A fitted model's guesses for real and hypothetical materials (not first-principles results):

Calculations on Rb3UCrInF12 [P2_1] with ML-r2SCAN+U shifted to the HSE06 gap yield an onset of direct absorption at 1 per μm of 4.01 eV.

Calculations on Mn2HfSe4 [C2/m] (at 300 K) with ML-r2SCAN+rVV10 yield a lattice thermal conductivity (c) of 1.51 W/(m K).

Calculations on LuTiIn2 [P4/mmm] with ML-r²SCAN yield an elastic constant (C12) of 48 GPa.

With ML-r2SCAN+rVV10, we obtain for NaK2TaTe4 [P31m] a density of 4.30 g/cm³.

With ML-r²SCAN, we obtain for CuZn2MoO6 [P1] a longitudinal sound speed of 5.70 km/s.

With ML-r2SCAN+SOC, we obtain for K2LiVS4 [Fddd] a conduction spin splitting coefficient α of 0.0000 eV Å.

With ML-r2SCAN+rVV10, we obtain for Ga2TeSe2 [I4_1md] a widest phonon gap of 21 cm-1.

With ML-r²SCAN, we obtain for Rb2MgAu4S4 [Ibam] a vibrational free energy (200 K) of -11.1 meV/atom.

Calculations on TiIrRhFe [P4/nmm] with ML-r²SCAN yield a mean interband ε2 from 800 to 2500 nm of 33.6.

Calculations on Ga5Ge2BiSb [I-43m] with ML-r²SCAN yield an interband ε2 (1.25 eV) of 13.9.

Calculations on Mg2Sc6V9Ag10 [Amm2] with ML-r²SCAN yield a resistivity times mean free path of 30.0 ×10⁻¹⁶ Ω m².

With ML-r²SCAN, we obtain for Zn2ZrO4 [P4322] a largest clamped film e31f of 0.040 C/m².